BaO<sub>2</sub>Sn (#14)
functional: ML-DFT-r2SCAN
hole density of states mass: 1.36 m_e

Rb3GaS3 (Cmce)
functional: ML-r2SCAN+rVV10
hole mass (along c): 5.2 m_e

Ca<sub>2</sub>RhSi<sub>3</sub> (#194)
functional: ML-DFT-r2SCAN
absorption of a small sphere in water (700 to 1350 nm): 5.99 μm²/μm³

rhombohedral BaSiF<sub>6</sub> (11-20)/tetragonal Tb<sub>2</sub>O<sub>2</sub>Te (103) junction
functional: ML-r2SCAN+rVV10
shortest distance across: 2.38 Å